Estimates for ideal, clean interfaces

formula & theory & remark & work of separation [J/m²] \\
\hline
Fm-3m Ag(111) on P-6m2 MoC(10-11) & ML-r²SCAN+rVV10 & - & 2.42 \\
SnF$_{3}$(100) deposited on InP(110) & ML-r²SCAN+rVV10 & - & 0.53 \\
Pd$_{3}$B(001) deposited on InGaP$_{2}$(100) [zincblende (110)] & ML-r²SCAN+rVV10 & this method failed a lab check: work of separation & 2.08 \\
bcc W(100) deposited on Cu$_{3}$Au(111) & ML-r²SCAN+rVV10 & - & 3.95 \\
F-43m SiGe(110) on F-43m ZnS(100) & ML-r²SCAN+rVV10 & - & 1.3 \\
Pnma NiSi(111) on R-3m SnSb2Te4(0001) & ML-r²SCAN+rVV10 & this method failed a lab check: work of separation & 1.17 \\
Fe(110) deposited on AgYTe$_{2}$(001) & ML-r²SCAN+rVV10 & this method failed a lab check: work of separation & 1.61 \\
Pm-3m MgPd(111) on Fm-3m TaN(100) & ML-r²SCAN+rVV10 & - & 2.03 \\